formula & space group & system & method & remark & result \\
\hline
LiMg4Ga2AgTe8 & P21, #4 & point defect Li_Mg & ML-r²SCAN, against HSE06's band edges & - & distance of the deepest charge transition level from the closer band edge 0.38 eV \\
Hf2N2Se & P63/mmc, #194 & point defect C_N, growth conditions giving the lowest defect formation energy & ML-r²SCAN with HSE06 band edges & further charges may be stable & formation energy in the +2 charge state with the Fermi level at the valence band maximum 2.0 eV \\
AgMoTe4 & P21/c, #14 & - & ML-r²SCAN+rVV10 & - & unsigned degree of spin polarisation at EF 1 % \\
molybdenum(110)/gadolinium scandate (001) interface & - & - & ML-r²SCAN+rVV10 with HSE06 band edges & this method failed a lab check; 4f levels left out & ΦBp 3.9 eV \\
GaAs0.6875P0.3125/Al0.25Ga0.75As on GaAs(001) & - & - & ML-HSE06 with spin–orbit coupling & - & estimated bandgap of GaAs0.6875P0.3125 1.6 eV \\
PdAuAl4 & P4/mmm, #123 & - & ML-DFT-r2SCAN & - & D(EF) with spin-orbit interaction 0.33 per eV per atom \\
LiSmGa6Pt2 & P3, #143 & - & ML-DFT-r2SCAN & - & bandwidth of hyperbolic dispersion 0.00 eV \\
Co3ZrPt4 & I4/mmm & - & ML-DFT-r2SCAN & - & volume-normalised absorption cross-section of a small spherical particle in water over 400–700 nm 10 μm²/μm³ \\
MgAl2Se4 & Pc, #7 & - & ML-r²SCAN with spin–orbit coupling & - & r2SCAN band gap with spin-orbit coupling 2.9 eV \\
Mg8Zr2Sn2IrRh & P1, #1 & - & ML-DFT-r2SCAN & - & volume scaling exponent of the magnetic moment 1.7 \\
Ru4SeS7 & Pm, #6 & (001)-oriented surface, from the bulk band edges & ML-DFT-r2SCAN & - & electron affinity 4.6 eV \\
YIn & Cmcm, #63 & - & ML-DFT-r2SCAN & - & interband imaginary permittivity ε″ at 1 eV 24 \\
SrCaLa2Ga2O8 & P42/ncm, #138 & - & ML-r²SCAN+U & - & Poisson ratio 0.28 \\
Hf2O(VO4)2 & C2/m, #12 & - & ML-DFT-HSE06 & - & refractive index (RI) 2.0 \\
Nb3SI4Cl3 & P3m1 & interstitial H & ML-r²SCAN+rVV10, against HSE06's band edges & - & distance of the deepest charge transition level from the closer band edge 0.6 eV \\
Sc14Cu4Sb7Pt2S6 & P1 & - & ML-DFT-r2SCAN & - & ρ0λ product 44 ×10⁻¹⁶ Ω m² \\